Machine-learning estimates, not calculations

According to ML-r2SCAN+rVV10, I-42d CuGaS2(101) on Pm-3m Ca3PN(110) has a work of separation of 1.2 J m⁻².
At the ML-r2SCAN+rVV10 level, the hexagonal Sr (10-10)/tetragonal MgF2 (110) interface (remark: this method failed a lab check: work of separation) shows a work of separation of 0.6 J m⁻².